Surrogate-model predictions

WC-type MoP(10-11) grown on tetragonal Mo3B2(110)
functional: ML-predicted r2SCAN+rVV10
work of separation W_sep: 5.3 J/m^2

P63/mmc ZrNi3(10-11) on P21/m TiS3(10-1)
functional: ML-predicted r2SCAN+rVV10
remark: this method failed a lab check: work of separation
work of separation W_sep: 3.1 J/m^2

fcc Al(110) grown on trigonal IrGe4(0001)
functional: ML-predicted r2SCAN+rVV10
work of separation W_sep: 2.1 J/m^2

Pnma Co2Si(100) on I41/a SrWO4(112)
functional: ML-predicted r2SCAN+rVV10
remark: this method failed a lab check: work of separation
work of separation W_sep: 1.4 J/m^2

R-3m BaTiF6(11-20) on P-4m2 AlInP2(100) [zincblende (110)]
functional: ML-predicted r2SCAN+rVV10
work of separation W_sep: 0.5 J/m^2

Fm-3m Co2FeAl(110) on Pa-3 PtP2(100)
functional: ML-predicted r2SCAN+rVV10
remark: this method failed a lab check: work of separation
work of separation W_sep: 3.2 J/m^2

hexagonal Cr2AlC(0001) grown on hexagonal Be(10-10)
functional: ML-predicted r2SCAN+rVV10
work of separation W_sep: 4.9 J/m^2

tetragonal CuAlSe2(101) grown on tetragonal HfO2(101)
functional: ML-predicted r2SCAN+rVV10
work of separation W_sep: 0.9 J/m^2

Im-3m Ir3Ge7(100) on Pm-3m ScPd3(100)
functional: ML-predicted r2SCAN+rVV10
work of separation W_sep: 3 J/m^2

β-Ta2N(0001) grown on rhombohedral Ni3C(10-14)
functional: ML-predicted r2SCAN+rVV10
work of separation W_sep: 5.7 J/m^2

tetragonal SrGa4(101) grown on rhombohedral GeSb2Te4(0001)
functional: ML-predicted r2SCAN+rVV10
remark: this method failed a lab check: work of separation
work of separation W_sep: 0.8 J/m^2

orthorhombic SrNbO3(010) grown on cubic MgAl2O4(100)
functional: ML-predicted r2SCAN+rVV10
remark: this method failed a lab check: work of separation
work of separation W_sep: 2.5 J/m^2